# Values estimated by a neural network for materials that may not exist (not first-principles results)

amorphous Hf47Te23Al16Pd14 oxide | ML-r2SCAN (remark: a learned potential made the glass) | static dielectric constant: 15.9
HfZrAl4S8 (P1), (101) surface | ML-r2SCAN+rVV10 | surface energy: 0.65 J/m²